Within ML-r2SCAN+rVV10, hexagonal WMo₃S₈ (P6̄m2, hexagonal) is found to have an upper limit of the phonon spectrum of 484 cm-1.